{"formula": "In0.625Al0.1875Ga0.1875As–In0.4375Al0.125Ga0.4375As heterointerface, coherently strained to (001)-oriented In0.81Al0.19As", "xc": "ML-HSE06 + spin-orbit coupling", "remark": "this method failed a lab check", "hole barrier from the first layer into the second [eV]": -0.1}
{"formula": "lithium nitride(10-10) surface", "sg": "P63/mmc", "xc": "ML-r2SCAN meta-GGA", "surface energy [J/m²]": 0.6}
{"formula": "Ir3Co/amorphous HfO2, with 7 O/nm² at the interface", "xc": "ML-r2SCAN meta-GGA", "remark": "a learned potential made the glass; this method failed a lab check", "effective work function [eV]": 5.8}
{"formula": "SrNb2O4", "sg": "P21/c", "xc": "ML-r2SCAN meta-GGA", "predicted band gap [eV]": 1.1}
{"formula": "HoMg (110)/SiO2 (101) [P41212]", "xc": "ML-r2SCAN+rVV10", "remark": "this method failed a lab check", "work of separation [J/m²]": 3.0}
{"formula": "MoP (10-11)/GeAsSe (001)", "xc": "ML-r2SCAN+rVV10", "remark": "this method failed a lab check", "work of separation [J/m²]": 1.4}
{"formula": "ScCl3 (0001)/TiO2 (112) [I41/amd]", "xc": "ML-r2SCAN+rVV10", "remark": "this method failed a lab check", "work of separation [J/m²]": 0.2}
{"formula": "C10H10N2O2S", "sg": "Cc", "xc": "ML-r2SCAN meta-GGA", "remark": "without LO-TO splitting", "highest zone-center phonon frequency [cm⁻¹]": 3241}